Estimates, from a fitted model

For each compound: ML-estimated energy of formation [eV/atom]; ML-estimated Debye temperature θ_D [K]
Ag9 S5 Tl1 (R-3c), -0.14, 150
Al0.12Cu0.88O (Fm-3m), -1.1, 373
Cs2 Ga2 S3 Te1, -1.2, 163
Na3TlSn2F10, -2.7, 251
Co1 Ho2 O4, -3.1, 389
B29 K2, -0.12, 1108
Cr1 Mg3, 0.08, 393
C3 Fe4, 0.07, 554
Fe16 Se7, -0.18, 263
Cr6 Rb6 S25 Te2 Y4, -1.2, 237
Cl1 Ru1 S1 (P2_1/c), -0.68, 279
Rb2Si4O9, -3.0, 540
Co1 In1 S1 Te2, -0.39, 199
La1 Li1 S2, -2.1, 315
Sm0.99Dy0.01Bi, -1.1, 187
Au4 Rh1, 0.06, 184
Co3 S1, -0.20, 382
P1 Pt1, -0.57, 266
La1.52Ba0.48NiO4, -2.9, 368
O8 S3 Zn2, -1.5, 328
Ga2 N1, -0.28, 402
SmS3 (R-3m), -1.6, 270
B1 Cl4 Li1 (Fm-3m), -1.4, 197
Fe2.94Nd0.06S4, -0.60, 305
Eu1 Hg3, -0.46, 132
Co10 Lu1 Y1, -0.18, 334